A machine-learned model estimated all of the following values to approximate the stated functional; they are not calculations or measurements. Some random noise has been added.

Result for a platinum atom occupying a boron lattice site complexed with a sulfur atom occupying an arsenic lattice site in cubic BAs, ML-estimated hybrid DFT (HSE06) level, pair binding energy (positive means attraction) for neutral pair from neutral constituents: 1.1 eV.
For the interfacial dopant segregation energy for the Cl interstitial in the interfacial region of Ti2Pd/SiGe(001) (remark: an idealized interface), the ML-estimated DFT (r2SCAN) value is -2.8 eV.
For substitutional Te at the interface of ScZn on Si(001) (remark: an idealized interface), we find the ML-estimated DFT (r2SCAN) segregation energy (final minus initial energy as the dopant leaves the semiconductor interior for the best interface site) to be -2.7 eV.
The ML-estimated DFT (r2SCAN) data give the segregation energy (final minus initial energy as the dopant leaves the semiconductor interior for the best interface site) for an interstitial Au atom at the buried interface of Ti3Cu4 (relaxed from COD 1525233)-covered Si(001) (remark: an idealized interface) as -2.6 eV.
ML-estimated hybrid DFT (HSE06) puts the binding energy (positive if they attract) (between neutral defects) for interstitial N next to interstitial Nb in diamond-cubic Ge (Fd-3m) at 2.8 eV.
In the case of Te on O's site next to interstitial Nb in theta-Al2O3 (C2/m), the E$_b$ (neutral pair from neutral constituents, energy cost of separating the pair) from ML-estimated hybrid DFT (HSE06) is 0.3 eV.
The ML-estimated hybrid DFT (HSE06) value of the incremental interstitial binding energy for the complex formed when an extra N atom between lattice sites joins the Se2V cluster in Si-I (remark: all defects neutral) is 2.92 eV.
The relaxed work of separation that ML-estimated DFT (r2SCAN) assigns to the Rh(111)/Al2O3(0001) (corundum type) interface after the addition of Cl at 10.2 atoms per nm² (remark: not checked against measurements) is 0.2 J/m².
